According to ML-r²SCAN+U, K<sub>2</sub>Zn(SO<sub>4</sub>)<sub>2</sub>·6H<sub>2</sub>O Tutton salt has a shear modulus of 11.8 GPa.

At the ML-r²SCAN with HSE06 band edges level, the YGa<sub>2</sub>/3C-SiC(110) interface (remark: this method failed a lab check) shows a Schottky barrier to the conduction band of 0.73 eV.

According to ML-r2SCAN meta-GGA, AgCu<sub>4</sub>Pd<sub>7</sub> [C2/m] has a shear modulus of 50 GPa.

At the ML-r²SCAN+rVV10 level, amorphous In47Al35Ga11Zn7 oxide (remark: a learned potential made the glass) shows an elastic modulus of 116 GPa.

At the ML-r2SCAN meta-GGA level, Y2CuMnO4 [P-6m2] (remark: without LO-TO splitting) shows a highest phonon wavenumber at q = 0 (without LO–TO splitting) of 654 1/cm.

At the ML-r2SCAN meta-GGA level, amorphous Hf<sub>0.65</sub>B<sub>0.18</sub>Ti<sub>0.17</sub> (remark: a learned potential made the glass; the modulus is about 15% above a fully relaxed glass's) shows an elastic modulus of 109 GPa.

According to ML-r2SCAN meta-GGA, Mg2Au on InAs(001) has an interface energy of 0.35 J m-2.

According to ML-HSE06 with spin–orbit coupling, the junction between GaAs and In<sub>0.125</sub>Al<sub>0.75</sub>Ga<sub>0.125</sub>P on Ge(110) (remark: this method failed a lab check) has a CBM of In<sub>0.125</sub>Al<sub>0.75</sub>Ga<sub>0.125</sub>P relative to GaAs of -0.02 eV.

According to ML-r2SCAN meta-GGA, Mn2AlGe2 [P63/mmc] has a resistivity ρ at 300 K of 39.1 micro-ohm cm.

At the ML-r2SCAN meta-GGA level, a (0001)-oriented CoCu<sub>3</sub> surface [R-3m] shows a work function Φ of 4.77 eV.

According to ML-r²SCAN+rVV10, AsIMg<sub>2</sub> [R-3m] has a m<sub>e</sub>* of 0.32 mₑ.

At the ML-r²SCAN+rVV10 level, amorphous Zn<sub>0.45</sub>In<sub>0.41</sub>Zr<sub>0.14</sub>O<sub>1.34</sub> (remark: a learned potential made the glass) shows a density (d) of 6.16 g cm⁻³.